Estimates, from a fitted model

ML-estimated band gap [eV]
BeFe$_{8}$O$_{16}$Zn$_{3}$, 2.01
H$_{2}$Sn, 3.60
Eu$_{2}$MnSSe$_{6}$Si$_{2}$, 2.21
MgSSc$_{2}$Se$_{3}$, 2.40
Mo$_{2}$P$_{1.8}$N$_{0.2}$O$_{11}$, 2.59
Sr2ScPO6, 4.91
Cu$_{0.99}$Al$_{0.01}$O, 1.50
Rb2.4Na0.6Bi2Cl9, 3.14
AsW$_{0.8}$S$_{0.2}$O$_{5}$, 3.37
CaNd2Se4, 2.05
Se$_{2}$TlY, 1.54
RbTa$_{0.04}$Nb$_{0.96}$P$_{2}$O$_{8}$, 3.84
Pt$_{0.46}$Ti$_{0.54}$O$_{2}$, 1.88
SrNi0.98Co0.02O3, 1.43
Ca3.92Eu0.08CN4, 2.27
Mg$_{2.9}$Be$_{0.1}$As$_{2}$, 1.94
Au$_{2}$Nd$_{4}$O$_{11}$Se$_{4}$, 3.04
CrIS, 1.23
MgCd$_{3}$S$_{3.2}$O$_{0.8}$, 2.70
K2Ta4O11, 3.94
ClGaO, 5.08
Pr4Se2.2S0.8O4, 2.11
Pb$_{0.96}$Ba$_{0.04}$YO$_{2}$Cl, 3.64
BiCl$_{2}$CuSe, 1.19